Machine-learning estimates, not calculations

Co hopping between interstitial positions in orthorhombic HfO2 (Pca21) (polar orthorhombic, charge state -1) was studied in surrogate r²SCAN, where its migration barrier equals 1.07 eV.